Calculated results with some random noise added

compound, system, method, binding energy (positive if they attract) (between neutral defects) [eV]
polar orthorhombic HfO2, yttrium at a hafnium site paired with yttrium in place of one hafnium atom, approximate HSE06, 0.23